compound & symmetry & system & method & remark & valence band maximum below the vacuum level [eV] \\
\hline
BaZrO3 & R-3c & (11-20) surface & ML-r2SCAN & - & 6.0 \\
LiYW2O8 & P-1 & (100) surface & ML-r2SCAN & - & 7.6 \\
monoclinic CsAgHfSe3(20-1) surface & P21/m, no. 11 & - & ML-r²SCAN+rVV10 & - & 2.2 \\
monoclinic Sr3Al4H6O9(001) surface & P21/m, no. 11 & - & ML-r2SCAN & - & 4.6 \\
monoclinic C14H21NO(101) surface & C2, no. 5 & - & ML-r²SCAN+rVV10 & - & 5.2 \\
Ca2BeSi2O7 & P-421m & (001) surface & ML-r²SCAN+rVV10 & - & 3.8 \\
orthorhombic BeCrON(010) surface & Pca21, no. 29 & - & ML-r²SCAN+rVV10 & - & 4.2 \\
trigonal Sn2RuCl6(0001) surface & P-31m, no. 162 & - & ML-r2SCAN & - & 5.7 \\
monoclinic La3SbAsN(010) surface & P21/m, no. 11 & - & ML-r²SCAN+D4 & - & 3.2 \\
tetragonal Ag2HgSnTe4(001) surface & I-42m, no. 121 & - & ML-r²SCAN+rVV10 & - & 5.1 \\
BaSrGeO4 & Pc & (210) surface & ML-r2SCAN & - & 5.4 \\
cubic K6SrI8(110) surface & Fm-3m, no. 225 & - & ML-r2SCAN & - & 5.8 \\
monoclinic Ca2Mn3O8(111) surface & C2/m, no. 12 & - & ML-r²SCAN+U & - & 5.9 \\
hexagonal InAlS3(11-20) surface & P61, no. 169 & - & ML-r²SCAN+rVV10 & - & 6.4 \\
triclinic C24H35I2NO5(32-3) surface & P1, no. 1 & - & ML-r2SCAN & - & 5.3 \\
RbNdCl4 & P4/mmm & (112) surface & ML-r²SCAN+rVV10 & 4f levels left out & 7.3 \\
orthorhombic Ag3TaTe2Se2(110) surface & Cmm2, no. 35 & - & ML-r²SCAN+rVV10 & - & 4.5 \\
trigonal ErVBr6(10-10) surface & P-31m, no. 162 & - & ML-r²SCAN+U & 4f levels left out & 7.0 \\
monoclinic CaYAgTe3(100) surface & P21/m, no. 11 & - & ML-r2SCAN & - & 5.3 \\
Gd2GeO5 & P21/c & (100) surface & ML-r2SCAN & - & 6.0 \\
orthorhombic PbHg5O4(BO3)2(110) surface & Pnma, no. 62 & - & ML-r2SCAN & - & 6.4 \\
orthorhombic Ca3O2S(110) surface & Cmc21, no. 36 & - & ML-r2SCAN & - & 4.5 \\
pseudobrookite iron(III) titanate(001) surface & - & - & ML-r²SCAN+U & - & 6.1 \\
triclinic Cu4HfO4(100) surface & P-1, no. 2 & - & ML-r2SCAN & - & 4.9 \\
cubic LaAcGa2O6(210) surface & Fm-3m, no. 225 & - & ML-r2SCAN & - & 5.7 \\
orthorhombic BaAg2CrS4(010) surface & I222, no. 23 & - & ML-r2SCAN & - & 5.3 \\
orthorhombic Ta2Pt3Se8(111) surface & Pbam, no. 55 & - & ML-r²SCAN+rVV10 & - & 5.3 \\
NiGeO3 & R3c & (11-20) surface & ML-r²SCAN+U & - & 6.9 \\
rhombohedral BaGeCl6(12-32) surface & R-3, no. 148 & - & ML-r2SCAN & - & 7.9 \\
orthorhombic zinc silicon nitride(100) surface & Pna21, no. 33 & - & ML-LDA & - & 5.6 \\
GeBO3 & C2 & (131) surface & ML-r2SCAN & - & 7.0 \\
orthorhombic Y2ScSbO7(110) surface & Imma, no. 74 & - & ML-r2SCAN & - & 6.0 \\